Rough figures, taken from calculations and perturbed at random

With approximate r2SCAN, we obtain for In migration by the interstitial mechanism in Y3Al5O12 [Ia-3d] (garnet, charge +3) a migration enthalpy (in all three dimensions) of 0.62 eV. Calculations on mobile interstitial Hf [+2] in bulk hexagonal BN (unpaired electrons: 2) with approximate HSE06 yield a long-range migration barrier (within the (0 0 1) plane) of 0.96 eV. With approximate HSE06, we obtain for a vacant Zn site and Sn substituting for Zn on neighbouring sites in wurtzite ZnO a +2/+1 charge-state transition energy above the VBM of -0.22 eV. Calculations on In on Hf's site next to Zr on Hf's site in monoclinic HfO2 with approximate HSE06 yield an energy gain upon In_Hf(-1) + Zr_Hf(0) → In_Hf–Zr_Hf(-1) of 0.01 eV. Calculations on Zr(i) in charge state +4 in θ-Al2O3 with approximate HSE06 (remark: r2SCAN's barrier changed by +0.51 eV from the smaller supercell to the larger, so it may not be converged in the cell's size; In r2SCAN a form with the displaced host atom further from the guest, or the host further rearranged, lies up to 0.3 eV below the lowest compact form) yield a long-range migration barrier (along [0 1 0]) of 1.92 eV. With approximate HSE06, we obtain for interstitial W atoms in the +2 charge state in zinc-blende GaAs (unpaired electrons: 2) (remark: The search reached its limit of time before it had tried every likely hop, so a lower path is likelier than usual; If the spin changes on the way, to 4 unpaired electrons, the barrier in r2SCAN could be as low as 1.17 eV; If the spin changes on the way, to 4 unpaired electrons, the barrier in HSE06 could be as low as 1.24 eV) a hopping barrier for long-range diffusion (in all three dimensions) of 1.43 eV. Calculations on Mg at a site normally held by Zr paired with Ti occupying one Zr site at nearest-neighbour distance in monoclinic ZrO2 with approximate HSE06 (remark: the host may rearrange around Mg_Zr–Ti_Zr(+1)) yield a (+1/0) level measured from the valence band maximum of 0.46 eV. With approximate HSE06, we obtain for the 1NN complex of Ge occupying one La site with Al substituting for La in hexagonal La2O3 a binding energy associated with Al_La(0) + Ge_La(-3) → Al_La–Ge_La(-3) of 0.62 eV. Calculations on the +3 state of the Cr interstitial in β-Ga2O3 (unpaired electrons: 3) with approximate r2SCAN (remark: In r2SCAN a form with the displaced host atom further from the guest, or the host further rearranged, lies up to 0.3 eV below the lowest compact form; By the program's test, r2SCAN's top is a crossing of two electronic states, and not a smooth saddle) yield a migration enthalpy (along [0 0 1]) of 1.33 eV. With approximate HSE06, we obtain for a complex of one Li atom in place of a host Al atom and one Sc atom in place of a host Al atom at nearest-neighbour separation in wurtzite AlN a binding energy (positive if they attract) (Li_Al(0) + Sc_Al(0) → Li_Al–Sc_Al(0)) of 0.58 eV. With approximate HSE06, we obtain for a single Si vacancy paired with an empty N lattice site at nearest-neighbour distance in β-Si3N4 a distance of the -1/-3 level below the conduction band of 3.73 eV. Calculations on the first-neighbour pair formed by Y at a site normally held by Ge and a single N atom replacing O in alpha-quartz GeO2 [P3121] with approximate HSE06 (remark: N_O–Y_Ge can rearrange into a lower defect) yield a 0/-1 thermodynamic level (from VBM) of 3.54 eV. With approximate r2SCAN, we obtain for the Si_Ni-V_Ni pair in Ni (fcc) a kinetic barrier to long-range diffusion (in all three dimensions) of 1.19 eV. With approximate HSE06, we obtain for Si replacing a Sc atom beside a Si atom occupying a Sc site in bixbyite Sc2O3 a binding energy for all-neutral constituents of 1.19 eV. With approximate HSE06, we obtain for N on C's site next to P on C's site in 4H-SiC an energy lowering upon pairing, N_C(+1) + P_C(+1) + e⁻ → N_C–P_C(+1) of 0.03 eV. Calculations on a magnesium atom occupying a carbon site beside germanium replacing a carbon atom in diamond with approximate HSE06 yield a ε(0/-1) − E_V of 4.34 eV. With approximate HSE06, we obtain for W at a site normally held by Mo with the Mo vacancy as its nearest neighbour in molybdenite (MoS2) [P63/mmc] a binding energy, neutral complex from neutral partners of -0.08 eV. Calculations on a nearest-neighbor pair of a N_O substitution and Li substituting for Mg in rock-salt MgO with approximate HSE06 yield a binding energy associated with Li_Mg(-1) + N_O(0) → Li_Mg–N_O(-1) of 0.14 eV. Calculations on vanadium diffusing interstitially in bulk 2H-tungsten(IV) sulfide (doubly positive, unpaired electrons: 3) with approximate HSE06 (remark: r2SCAN's barrier changed by -0.15 eV from the smaller supercell to the larger, so it may not be converged in the cell's size) yield an energy barrier for migration within the (0 0 1) plane of 1.48 eV. With approximate r2SCAN, we obtain for S migration by the vacancy mechanism in ZrSiO4 [I41/amd] (zircon-type, on O's site, paired with a vacancy of O, charge +2) a kinetic barrier to long-range diffusion (in all three dimensions) of 2.63 eV. Calculations on interstitial H diffusion in TiO2 [I41/amd] (anatase, charge +1) with approximate r2SCAN yield a migration barrier (within the (0 0 1) plane) of 0.16 eV. Calculations on In on Si's site next to Se on Si's site in silicon with approximate HSE06 yield a +1/0 thermodynamic level (from VBM) of 0.53 eV. Calculations on a vacancy left by a missing Si atom adjacent to B on the Si sublattice in SiGe, ordered as zinc blende (the real alloy is random) with approximate HSE06 (remark: B_Si–v_Si(+1) can rearrange into a lower defect; B_Si–v_Si can rearrange into a lower defect; B_Si(-1) can rearrange into a lower defect) yield a binding energy (positive if they attract) (B_Si(-1) + v_Si(+1) + h⁺ → B_Si–v_Si(+1)) of 0.35 eV. With approximate HSE06, we obtain for substitutional P on the Si sublattice paired with a H atom at an interstitial site in sinoite (Si2N2O) (remark: P_Si–H_i(+2) is lower with its parts further apart) a +2/0 ionization level above the VBM of 2.56 eV.